{"compound": "cubic CoPd12Pt12Cu7(111) surface", "space_group": "Pm-3m", "method": "ML-r2SCAN", "energy of hydrogen adsorption with the regularized-restored SCAN (r²SCAN) functional [eV]": -0.64}
{"compound": "rhombohedral RbScTe2(11-20) surface", "space_group": "R-3m", "method": "ML-r2SCAN", "ΔE_ads(CO) at the r²SCAN level [eV]": -0.68}
{"compound": "rhombohedral YBi3Mn4O14(10-10) surface", "space_group": "R32", "method": "ML-RPBE", "ΔE_H (RPBE) [eV]": -1.58}
{"compound": "Fe6GeSi", "space_group": "P4/mmm", "system": "(112) surface", "method": "ML-RPBE", "ΔE_N (RPBE) [eV]": -0.45}
{"compound": "orthorhombic Ac3PaO7(101) surface", "space_group": "Cmcm", "method": "an ML model of the study of adsorption in HSE06+D4 (starting from r2SCAN's structures)", "HSE06-D4 adsorption energy of OH [eV]": 0.48}
{"compound": "orthorhombic Y3Ti2Al9(001) surface", "space_group": "Immm", "method": "ML-r2SCAN", "energy of hydrogen adsorption with the regularized-restored SCAN (r²SCAN) functional [eV]": -0.64}
{"compound": "hexagonal Zr2Pd3Ge(0001) surface", "space_group": "P63/mmc", "method": "ML-r2SCAN", "energy of carbon adsorption with the regularized-restored SCAN (r²SCAN) functional [eV]": 2.28}
{"compound": "monoclinic Zr2Ti2N3(101) surface", "space_group": "C2/m", "method": "ML-r2SCAN", "energy of oxygen adsorption with the regularized-restored SCAN (r²SCAN) functional [eV]": -2.97}
{"compound": "tetragonal Hg2SnSiP4(100) surface", "space_group": "I-4", "method": "an ML model of the study of adsorption in HSE06 (starting from r2SCAN's structures)", "adsorption energy E_ads of H at the HSE06 level [eV]": -0.37}
{"compound": "hexagonal PtO2(10-10) surface", "space_group": "P63mc", "method": "ML-RPBE", "ΔE_C (RPBE) [eV]": 2.79}
{"compound": "Zr5CuPt3", "space_group": "P63/mcm", "system": "(10-10) surface", "method": "ML-RPBE", "ΔE_H (RPBE) [eV]": -0.88}
{"compound": "VCoSb", "space_group": "P63mc", "system": "(10-11) surface", "method": "ML-RPBE", "ΔE_HCOO* (RPBE) [eV]": -2.08}
{"compound": "monoclinic Mg4GeS6(100) surface", "space_group": "Pm", "method": "an ML model of the study of adsorption in HSE06 (starting from r2SCAN's structures)", "E_ads of CO (HSE06) [eV]": -0.39}
{"compound": "Ta3Cr8Ga", "space_group": "P3m1", "system": "(21-31) surface", "method": "an ML model of the study of adsorption in HSE06+D4 (starting from r2SCAN's structures)", "energy change on nitrogen adsorption using the HSE06 hybrid functional with Grimme's D4 dispersion [eV]": -2.94}
{"compound": "cubic MgCo2Ga(110) surface", "space_group": "Fm-3m", "method": "ML-RPBE", "ΔE_C (RPBE) [eV]": 1.13}
{"compound": "cubic VSnGa(100) surface", "space_group": "F-43m", "method": "ML-r2SCAN", "ΔE_ads(NH3) at the r²SCAN level [eV]": -0.74}